Surrogate-model predictions

rhombohedral PtTe (0001) on top of hexagonal CdS (10-10) by estimated r²SCAN+rVV10 (remark: this method failed a lab check: work of separation) → separation work 0.5 J/m^2
hexagonal Zr5Si3 (10-10) on top of tetragonal Mo5Ge3 (110) by estimated r²SCAN+rVV10 → separation work 3.9 J/m^2